Output of a DFT surrogate for known or invented materials (not simulated directly)

Within ML-r²SCAN+rVV10 with HSE06 band edges, fcc Ag(110)/tetragonal Na2HgO2(110) (remark: this method failed a lab check) is found to have an n-type Schottky barrier height of 0.41 eV.
tetragonal MnIr(112)/cubic CdF2(110), lattice match 2 was studied in ML-r²SCAN+rVV10 with HSE06 band edges (remark: this method failed a lab check), where its n-type Schottky barrier height equals 0.42 eV.
P6/mmm YSi2(10-11) on P21/m Bi2In4S9(001) was studied in ML-r²SCAN+rVV10 with HSE06 band edges (remark: this method failed a lab check), where its n-type Schottky barrier height equals 0.47 eV.
Within ML-r²SCAN+rVV10 with HSE06 band edges, cubic PdCu3(100)/zinc-blende AlSb(100) (remark: this method failed a lab check) is found to have an n-type Schottky barrier height of 1.13 eV.
Within ML-r²SCAN+rVV10 with HSE06 band edges, orthorhombic CrB(010)/cubic CdS(100) (remark: this method failed a lab check) is found to have an n-type Schottky barrier height of 0.45 eV.
Within ML-r²SCAN+rVV10 with HSE06 band edges, tetragonal ZrH2(112)/orthorhombic Gd3GaO6(110) (remark: this method failed a lab check; 4f levels left out) is found to have an n-type Schottky barrier height of 1.26 eV.
Within ML-r²SCAN+rVV10 with HSE06 band edges, pyrite-type PdAs2(111)/ferroelectric orthorhombic HfO2(100) (remark: this method failed a lab check) is found to have an n-type Schottky barrier height of 1.89 eV.
cubic CoSi2(111)/cubic RbGeI3(110) was studied in ML-r²SCAN+rVV10 with HSE06 band edges (remark: this method failed a lab check), where its n-type Schottky barrier height equals 0.74 eV.